Estimated by a model fitted to DFT

At the ML-predicted HSE06 level, substitutional Ti on the Ga sublattice paired with a Cl_i interstitial in monoclinic Ga2O3 shows a pair binding energy for a Fermi level at the conduction band's bottom of 0.37 eV.
At the ML-predicted HSE06 level, a nearest-neighbor pair of interstitial Cr and a Mg atom occupying an Al site in wurtzite AlN shows a binding energy of the pair in charge state 0 of 0.92 eV.
At the surrogate HSE06 level, interstitial Mn next to interstitial Na in zinc-blende ZnSe shows a binding energy (attraction positive) for Mn_i(+1) + Na_i(+1) → Mn_i–Na_i(+2) of -0.14 eV.
According to ML-HSE06, interstitial Cr directly beside interstitial K in zinc-blende GaAs has a binding energy, neutral complex from neutral partners of 0.26 eV.
According to ML-HSE06, the Sn_Hf substitutional defect and a single Nb atom replacing Hf side by side in polar orthorhombic HfO2 has a charge-conserving binding energy for Nb_Hf(0) + Sn_Hf(-2) → Nb_Hf–Sn_Hf(-2) of 0.23 eV.
According to estimated HSE06, the H_Ge-Te_Ge pair in Ge-I has a charge-neutral pair binding energy of 3.27 eV.
At the surrogate HSE06 level, Pt on C's site next to Sr on C's site in 3C-SiC (space group F-43m) shows a defect-pair binding energy for Pt_C(+1) + Sr_C(+1) → Pt_C–Sr_C(+2) of 1.27 eV.
At the estimated HSE06 level, As on O's site next to Ni on In's site in bixbyite In2O3 (space group Ia-3) shows a binding energy for As_O(+1) + Ni_In(-1) → As_O–Ni_In(0) of 1.77 eV.
At the ML-HSE06 level, the first-neighbour pair formed by the Cu_i defect and N occupying one O site in α-quartz SiO2 shows a complex binding energy with E_F at the conduction band's bottom of -0.25 eV.
At the estimated HSE06 level, S on the N site next to a Cr interstitial in β-Si3N4 shows a defect-pair binding energy for S_N(0) + Cr_i(0) → S_N–Cr_i(0) of 1.5 eV.
At the ML-predicted HSE06 level, Ga occupying one O site in the first coordination shell of As occupying one O site in rock-salt MgO shows an energy released by the reaction As_O(+2) + Ga_O(+3) → As_O–Ga_O(+5) of 1.13 eV.
At the surrogate HSE06 level, one N atom in an interstitial position adjacent to the P-on-Hf substitution in HfZrO4 (space group Pc) (an ordered alloy) shows a reaction energy gain for P_Hf(+1) + N_i(+2) → P_Hf–N_i(+3) of 1 eV.
At the estimated HSE06 level, Ge at a site normally held by Sn as a nearest neighbour of Cl substituting for O in rutile SnO2 (space group P42/mnm) shows a pair binding energy for a Fermi level at the conduction band's bottom of 0.34 eV.
At the surrogate HSE06 level, Sb occupying one Si site next to a single Pd atom replacing Si in diamond cubic Si (space group Fd-3m) shows a binding energy in the neutral charge state of 0.85 eV.
At the ML-predicted HSE06 level, a complex of Hf substituting for Zn and Si substituting for Zn in wurtzite ZnO (space group P63mc) shows an energy gain upon Hf_Zn(+2) + Si_Zn(+2) + e⁻ → Hf_Zn–Si_Zn(+3) of -1.28 eV.
According to surrogate HSE06, In on the W site beside B substituting for W in 2H-WSe2 has a binding energy for E_F pinned at the valence band's top of 0.8 eV.
At the ML-predicted HSE06 level, Nb on B's site next to interstitial Fe in bulk hexagonal BN shows a complex binding energy, Nb_B(-2) + Fe_i(0) → Nb_B–Fe_i(-2) of 2.65 eV.
According to ML-HSE06, the C_Ga-Ta_Ga complex in wurtzite GaN (space group P63mc) has a binding energy (positive if they attract) (between neutral defects) of 1.12 eV.
According to surrogate HSE06, substitutional Na on the Zn site in the first coordination shell of Na at a site normally held by Zn in zinc-blende ZnS has a Fermi-level-dependent binding energy at the conduction band's bottom of -0.48 eV.
At the ML-HSE06 level, Hf on La's site next to S on O's site in hexagonal La2O3 shows a binding energy of the +7 complex of 0.34 eV.
According to ML-predicted HSE06, B at a site normally held by Zn with one Zn atom in place of a host Ga atom as its nearest neighbour in InGaZnO4 (space group P2/m) (an ordered alloy) has a binding energy for all-neutral constituents of 2.89 eV.
According to ML-predicted HSE06, tin in place of one aluminum atom beside a C_Al substitution in α-Al2O3 has a binding energy associated with C_Al(-3) + Sn_Al(-1) → C_Al–Sn_Al(-4) of 1.8 eV.
According to ML-HSE06, a Sb atom occupying a Si site beside K substituting for Ge in zinc-blende SiGe (space group F-43m) (an ordered alloy) has a defect-pair binding energy for K_Ge(+1) + Sb_Si(+1) → K_Ge–Sb_Si(+2) of 0.24 eV.
At the surrogate HSE06 level, Cu at a site normally held by Y and a single Cl interstitial side by side in bixbyite Y2O3 shows a defect-pair binding energy for Cu_Y(+1) + Cl_i(+1) → Cu_Y–Cl_i(+2) of 1.29 eV.
According to ML-predicted HSE06, a Cu interstitial beside an O vacancy in m-ZrO2 has a binding energy (positive if they attract) (Fermi level at the conduction band's bottom) of 1.23 eV.
According to ML-estimated HSE06, a Fe_Cu substitution paired with a Hf atom occupying a Cu site in Cu2O (space group Pn-3m) has a binding energy (attraction positive) for Fe_Cu(+1) + Hf_Cu(+1) → Fe_Cu–Hf_Cu(+2) of -0.26 eV.
At the ML-predicted HSE06 level, a missing sulfur atom beside gallium substituting for molybdenum in 2H-MoS2 (space group P63/mmc) shows a binding energy for Ga_Mo(-2) + v_S(-1) → Ga_Mo–v_S(-3) of 0.25 eV.
According to estimated HSE06, Be on Ca's site next to P on Ca's site in cubic CaF2 has a binding energy for E_F pinned at mid-gap of 0.98 eV.
According to ML-estimated HSE06, K on Zn's site next to interstitial H in ZnTe (space group F-43m) has a binding energy of the neutral pair of 3 eV.